{"formula": "Ba44Sb28Si28 glass", "xc": "ML-r²SCAN+rVV10", "remark": "a learned potential made the glass", "ΔE_form [eV per atom]": -0.70}
{"formula": "crystalline NiOs on top of a-HfSiO4, with 4.5 interfacial O atoms per nm²", "xc": "ML-r2SCAN", "remark": "a learned potential made the glass; this method failed a lab check", "Φm,eff [eV]": 5.53}
{"formula": "Ca2MgAs2(010) slab", "sg": "Ibam, orthorhombic", "xc": "ML-r2SCAN", "IP [eV]": 3.67}
{"formula": "KZnCd2P5O16", "sg": "C2/c, monoclinic", "xc": "ML-HSE06", "estimated energy gap [eV]": 6.07}
{"formula": "Nb3RhCs2", "sg": "P3m1, trigonal", "xc": "ML-r2SCAN", "estimated energy gap [eV]": 0.00}
{"formula": "TaMoO4", "sg": "P-1", "xc": "ML-r2SCAN", "estimated energy gap [eV]": 0.84}
{"formula": "Ge17Sb11Te72 glass", "xc": "ML-HSE06", "remark": "a learned potential made the glass", "estimated bandgap without tail states [eV]": 1.20}
{"formula": "Fm-3m Au(111) deposited on P63/mcm Ti5Si3(10-10)", "xc": "ML-r²SCAN+rVV10", "remark": "this method failed a lab check", "work of separation (WoS) [J/m²]": 3.77}